Estimated by a model fitted to DFT

a LiTl(100) [Pm-3m]/Ru(10-10) [P63/mmc] junction was studied in ML-predicted r2SCAN+rVV10, where its work of separation equals 2.66 J/m^2. Pcca BiGaO3(010) on Cmc21 Si2N2O(100) was studied in ML-predicted r2SCAN+rVV10, where its work of separation equals 0.57 J/m^2. a MoO2(10-1) [P21/c]/ScRh3(110) [Pm-3m] junction was studied in ML-predicted r2SCAN+rVV10, where its work of separation equals 2.32 J/m^2. a WB2(0001) [P63/mmc]/LaMg3(111) [Fm-3m] junction was studied in ML-predicted r2SCAN+rVV10, where its work of separation equals 3.48 J/m^2.